Surrogate-model predictions

ML-r²SCAN+rVV10 run on cubic TmTl(110) on a hexagonal LaZn5(0001) substrate finished: separation work = 2.25 J/m2
ML-r²SCAN+rVV10 run on Sc(0001) on Re-ended ReB2(0001) (rhenium diboride structure) (remark: this method has passed no lab check, and failed one on pairs that react) finished: ideal work of separation (W_sep) = 4.47 J/m2
ML-r²SCAN+rVV10 run on tetragonal PdHg(111) on a TaN(11-20) (P-62m) substrate finished: separation work = 1.58 J/m2
ML-r²SCAN+rVV10 run on Fm-3m Co(111) on Fm-3m LaSb(100) finished: separation work = 2.22 J/m2
ML-r²SCAN+rVV10 run on P4/mmm TiAl(110) on C2/m Sr2Ru3O10(10-1) finished: separation work = 5.51 J/m2
ML-r²SCAN+rVV10 run on cubic ThP(100) on a cubic NaI(100) substrate (remark: this method failed a lab check: work of separation) finished: separation work = 0.36 J/m2
ML-r²SCAN+rVV10 run on cubic VFeSb(110) on a hexagonal AgAlO2(10-10) substrate finished: separation work = 1.38 J/m2
ML-r²SCAN+rVV10 run on Fm-3m Au(100) on P3121 GeO2(10-10) (remark: this method failed a lab check: work of separation) finished: separation work = 1.72 J/m2
ML-r²SCAN+rVV10 run on cubic NbRh3(111) on a cubic YRh2(111) substrate finished: separation work = 4.04 J/m2
ML-r²SCAN+rVV10 run on orthorhombic Co2Si(001) on a hexagonal Mn5Ge3(10-10) substrate finished: separation work = 3.14 J/m2
ML-r²SCAN+rVV10 run on Sr(111)/aluminium diboride-structured MgB2(10−11) (remark: this method has passed no lab check, and failed one on pairs that react) finished: ideal work of separation (W_sep) = 1.54 J/m2
ML-r²SCAN+rVV10 run on cubic Pb(100) on a cubic BP(110) substrate (remark: this method failed a lab check: work of separation) finished: separation work = 0.97 J/m2